Formula  Symmetry  Case  Theory  Remark  Result
Cs₂GeP₂  Ibam, No. 72  P interstitial  ML-HSE06  further charges may be stable  ε(+/0) − Ev 0.5 eV
WOs₄Bi₁₂TlTi₃  Imm2, No. 44  -  ML-r²SCAN  -  formation energy from the elements 0.0 eV atom⁻¹
MoMnScMg₁₀O₁₄  I4/mmm, No. 139  -  ML-r2SCAN+U  without LO-TO splitting  maximum zone-center phonon frequency (no LO-TO splitting) 651 cm⁻¹
amorphous Si74Ta26 oxynitride with 31% N  -  -  an ML model of a learned potential  -  density 4.0 g/cm3